At the ML-DFT (r2SCAN) level, Ta₅Ge₄Pt in P4/mmm shows an estimated energy band gap of 0.0 eV.

According to ML-DFT (PBEsol), La₂Ti₃In₂Pd in Cmmm has an estimated energy band gap of 0.0 eV.

According to ML-DFT (r2SCAN), HfTi₂Nb₃Al₂C₂ in Fm3̄m has an estimated energy band gap of 0.0 eV.

According to ML-DFT (r2SCAN), V₃AsO₉ in Cc has an estimated energy band gap of 2.5 eV.

At the ML-DFT (PBEsol) level, SrZnO₂ in I4₁/a shows an estimated energy band gap of 2.2 eV.

At the ML-DFT (r2SCAN) level, Ra₃Lu₂UO₉ in P3̄m1 shows an estimated energy band gap of 1.8 eV.

According to ML-r2SCAN+rVV10, AgSrGa₃Sb₄ in P4̄3m has an estimated energy band gap of 0.0 eV.

According to ML-DFT (r2SCAN), Ba₆SrTa₂Al₂Ge₆Pd₄ in P1̄ has an estimated energy band gap of 0.0 eV.

According to ML-DFT (r2SCAN), NbZn₆Se in P4/mmm has an estimated energy band gap of 0.0 eV.

At the ML-DFT (r2SCAN) level, Cu₄W₃MoO₁₆ in P1 shows an estimated energy band gap of 1.1 eV.

At the ML-DFT (r2SCAN) level, MnAu₆In₂ in P6̄2m shows an estimated energy band gap of 0.0 eV.

At the ML-DFT (r2SCAN) level, CaNbFePdRu3 in Amm2 shows an estimated energy band gap of 0.0 eV.

At the ML-vdW-DF-cx level, Hf₃Te₂ in I4/mmm shows an estimated energy band gap of 0.0 eV.

According to ML-r2SCAN+U, TlCd3Cu7O13 in I-4 has an estimated energy band gap of 0.2 eV.

At the ML-DFT (r2SCAN) level, K₈Fe₇CoAs₈ in P4̄m2 shows an estimated energy band gap of 0.0 eV.

At the ML-DFT (r2SCAN) level, CdTi₂O₅ in C2 shows an estimated energy band gap of 2.7 eV.

According to ML-r2SCAN+rVV10, ScCuSi3Bi8S20 in P-1 has an estimated energy band gap of 1.2 eV.

According to ML-DFT (r2SCAN), La₄N₂Se₂Te in C2/m has an estimated energy band gap of 1.2 eV.

At the ML-r2SCAN+rVV10 level, Cs₈Ca₇CuO₁₂ in F4̄3m shows an estimated energy band gap of 0.6 eV.

At the ML-r2SCAN+rVV10 level, CrCuTeSe₃ in I4mm shows an estimated energy band gap of 0.0 eV.

According to ML-DFT (r2SCAN), CePu4Co3 in P4/mbm has an estimated energy band gap of 0.0 eV.

At the ML-r2SCAN+rVV10 level, KAgPb₂Br₄Cl₂ in Cmmm shows an estimated energy band gap of 2.3 eV.

At the ML-DFT (r2SCAN) level, Ca₃In₂Sn₇ in Cmmm shows an estimated energy band gap of 0.0 eV.

According to ML-DFT (r2SCAN), ZrNb₃Zn₂Mo₂Ru₅W₂ in P3̄m1 has an estimated energy band gap of 0.0 eV.

According to ML-r2SCAN+rVV10, Zn₄As₂Se in P4₂/nmc has an estimated energy band gap of 0.5 eV.

According to ML-DFT (r2SCAN), Cs5Ni2Ge in I4/mcm has an estimated energy band gap of 0.0 eV.

At the ML-r2SCAN+rVV10 level, LiScZn₁₇ in R3m shows an estimated energy band gap of 0.0 eV.

At the ML-DFT (r2SCAN) level, Ni₂ZnAl in Fm3̄m shows an estimated energy band gap of 0.0 eV.

At the ML-DFT (r2SCAN) level, ScZn2Si3 in Immm shows an estimated energy band gap of 0.0 eV.

According to ML-DFT (r2SCAN), Ga8Sr7ZrO4(O2)14 in P1 has an estimated energy band gap of 3.3 eV.

According to ML-DFT (r2SCAN), RuRh₃₆Sn₂₃ in R3 has an estimated energy band gap of 0.0 eV.

At the ML-DFT (r2SCAN) level, NaCa₂AcTi₄O₁₂ in P4̄2m shows an estimated energy band gap of 2.5 eV.